Predictions of a model fitted to DFT for materials that may not exist (not calculations).

We ran ML-r2SCAN with HSE06's shift on amorphous Ga33W11Se56 (remark: a learned potential made the glass; this method failed a lab check) and found that its estimated Tauc-plot optical bandgap is 1.65 eV.

When amorphous Ge24Sb15S61 is calculated with ML-r2SCAN with HSE06's shift (remark: a learned potential made the glass; this method failed a lab check), the estimated Tauc-plot optical bandgap is 1.93 eV.

When amorphous Al50Sn40Ge10 oxide is calculated with ML-r2SCAN with HSE06's shift (remark: a learned potential made the glass; this method failed a lab check), the estimated Tauc-plot optical bandgap is 3.29 eV.

We ran ML-r2SCAN with HSE06's shift on amorphous Si0.5Zr0.5O1.106N0.596 (remark: a learned potential made the glass; this method failed a lab check) and found that its estimated Tauc-plot optical bandgap is 3.77 eV.

When amorphous As13Y9S78 is calculated with ML-r2SCAN with HSE06's shift (remark: a learned potential made the glass; this method failed a lab check), the estimated Tauc-plot optical bandgap is 2.25 eV.

When amorphous 81TiO2-19SrO (mol%) is calculated with ML-r2SCAN with HSE06's shift (remark: a learned potential made the glass; this method failed a lab check), the estimated Tauc-plot optical bandgap is 4.18 eV.

We ran ML-r2SCAN with HSE06's shift on amorphous 50.8In2O3-29.7SnO2-14.1CaO-5.5B2O3 (mol%) (remark: a learned potential made the glass; this method failed a lab check) and found that its estimated Tauc-plot optical bandgap is 2.36 eV.

When amorphous Zr23Te41Se36 is calculated with ML-r2SCAN with HSE06's shift (remark: a learned potential made the glass; this method failed a lab check), the estimated Tauc-plot optical bandgap is 1.07 eV.

We ran ML-r2SCAN with HSE06's shift on amorphous Ge22Zr41Te37 (remark: a learned potential made the glass; this method failed a lab check) and found that its estimated Tauc-plot optical bandgap is 1.71 eV.

When amorphous 90SiO2-10SnO2 (mol%) is calculated with ML-r2SCAN with HSE06's shift (remark: a learned potential made the glass; this method failed a lab check), the estimated Tauc-plot optical bandgap is 5.40 eV.

When amorphous W0.64Hf0.36O2.409N0.154 is calculated with ML-r2SCAN with HSE06's shift (remark: a learned potential made the glass; this method failed a lab check), the estimated Tauc-plot optical bandgap is 3.90 eV.

When amorphous Si71Mo29 oxide is calculated with ML-r2SCAN with HSE06's shift (remark: a learned potential made the glass; this method failed a lab check), the estimated Tauc-plot optical bandgap is 4.44 eV.

We ran ML-r2SCAN with HSE06's shift on amorphous 83ZrO2-17GeO2 (mol%) (remark: a learned potential made the glass; this method failed a lab check) and found that its estimated Tauc-plot optical bandgap is 5.12 eV.

When amorphous 50GeO2-50TeO2 (mol%) is calculated with ML-r2SCAN with HSE06's shift (remark: a learned potential made the glass; this method failed a lab check), the estimated Tauc-plot optical bandgap is 3.93 eV.

When amorphous S85Sr15 oxide is calculated with ML-r2SCAN with HSE06's shift (remark: a learned potential made the glass; this method failed a lab check), the estimated Tauc-plot optical bandgap is 6.53 eV.

When amorphous Ge46Sb27Se27 is calculated with ML-r2SCAN with HSE06's shift (remark: a learned potential made the glass; this method failed a lab check), the estimated Tauc-plot optical bandgap is 0.35 eV.

When amorphous 84Al2O3-13Ta2O5-3Nb2O5 (mol%) is calculated with ML-r2SCAN with HSE06's shift (remark: a learned potential made the glass; this method failed a lab check), the estimated Tauc-plot optical bandgap is 4.82 eV.

We ran ML-r2SCAN with HSE06's shift on amorphous Sb27Ge13Te60 (remark: a learned potential made the glass; this method failed a lab check) and found that its estimated Tauc-plot optical bandgap is 0.60 eV.

When amorphous In15Se58Te27 is calculated with ML-r2SCAN with HSE06's shift (remark: a learned potential made the glass; this method failed a lab check), the estimated Tauc-plot optical bandgap is 0.88 eV.

We ran ML-r2SCAN with HSE06's shift on amorphous In12S8Si6P74 (remark: a learned potential made the glass; this method failed a lab check) and found that its estimated Tauc-plot optical bandgap is 1.68 eV.

We ran ML-r2SCAN with HSE06's shift on amorphous 65.5Ta2O5-27.6HfO2-6.9Ga2O3 (mol%) (remark: a learned potential made the glass; this method failed a lab check) and found that its estimated Tauc-plot optical bandgap is 4.73 eV.

We ran ML-r2SCAN with HSE06's shift on amorphous 85ZrO2-7MgO-8HfO2 (mol%) (remark: a learned potential made the glass; this method failed a lab check) and found that its estimated Tauc-plot optical bandgap is 5.12 eV.

We ran ML-r2SCAN with HSE06's shift on amorphous 33.3B2O3-28CaO-22.7SiO2-16GeO2 (mol%) (remark: a learned potential made the glass; this method failed a lab check) and found that its estimated Tauc-plot optical bandgap is 6.14 eV.

When amorphous Sb16Zr58S18Se8 is calculated with ML-r2SCAN with HSE06's shift (remark: a learned potential made the glass; this method failed a lab check), the estimated Tauc-plot optical bandgap is 2.57 eV.